Learned estimates of DFT results (not first-principles results)

When the WSi2 (110) [I4/mmm]/OsAs2 (001) [Pnnm] contact, coincidence cell 2 is calculated with ML-r2SCAN+rVV10 with HSE06 band edges (remark: this method failed a lab check), the Φ_Bp is 0.49 eV.